Approximate values from a learned model for known or invented materials:

Calculations on tetragonal NaZnIn$_2$Se$_4$ [#121] with ML-r2SCAN+rVV10 yield a real dielectric function ε$_1$(633 nm) of 4.8.